# Approximate values from a learned model for known or invented materials (not simulated directly)

Q: What does ML-r2SCAN give for orthorhombic Pd18Ir6V5Ta4Zr15 [Cmmm, #65]?
A: The electronic DOS g(EF) is 0.559 per eV per atom.

Task: estimate the ML-r²SCAN+rVV10 result for hexagonal Ni2Sc2Se5 (nickel scandium selenide) [P6_3/mmc, #194].
Answer: electronic DOS g(EF) 0.268 per eV per atom

Task: estimate the ML-PBEsol result for tetragonal intermetallic Mo7ReSn16 [P4/mmm, #123].
Answer: electronic DOS g(EF) 0.497 per eV per atom

Task: estimate the ML-r2SCAN result for monoclinic Ag15Co2Fe2Al2Ti [Cm, #8].
Answer: electronic DOS g(EF) 0.403 per eV per atom

Task: estimate the ML-r2SCAN result for hexagonal Lu2CoB6 (lutetium cobalt boride) [P6_3mc, #186].
Answer: electronic DOS g(EF) 0.189 per eV per atom

Task: estimate the ML-r2SCAN result for tetragonal LaCuGaGe2 (lanthanum copper gallium germanide) [I-4m2, #119].
Answer: electronic DOS g(EF) 0.375 per eV per atom

Task: estimate the ML-r2SCAN result for tetragonal intermetallic RuPd5Ag2 [I4/mmm, #139].
Answer: electronic DOS g(EF) 0.74 per eV per atom

Task: estimate the ML-r2SCAN result for hexagonal intermetallic Sc3Cu2PtGa3 [P-62m, #189].
Answer: electronic DOS g(EF) 0.530 per eV per atom

Task: estimate the ML-r2SCAN result for monoclinic Pt5C4O [C2/m, #12].
Answer: electronic DOS g(EF) 0.281 per eV per atom

Q: What does ML-r2SCAN give for ZrScV2In12 [Cmme]?
A: The electronic DOS g(EF) is 0.370 per eV per atom.

Q: What does ML-r²SCAN+rVV10 give for rhombohedral Sn7RbSe8S6 [R-3, #148]?
A: The electronic DOS g(EF) is 0.228 per eV per atom.

Q: What does ML-r²SCAN+rVV10 give for rhombohedral intermetallic Ga7Fe6 [R-3m, #166]?
A: The electronic DOS g(EF) is 0.397 per eV per atom.

Q: What does ML-r2SCAN give for trigonal intermetallic Pd2Ni2Cu [P-3m1, #164]?
A: The electronic DOS g(EF) is 0.77 per eV per atom.

Task: estimate the ML-r2SCAN result for orthorhombic intermetallic ReFeZn2 [Pmmm, #47].
Answer: electronic DOS g(EF) 0.413 per eV per atom

Q: What does ML-r2SCAN give for tetragonal Bi3B3N10 [I4/mcm, #140]?
A: The electronic DOS g(EF) is 0.126 per eV per atom.

Q: What does ML-r2SCAN give for monoclinic intermetallic Mg2Co3 [C2/m, #12]?
A: The electronic DOS g(EF) is 0.593 per eV per atom.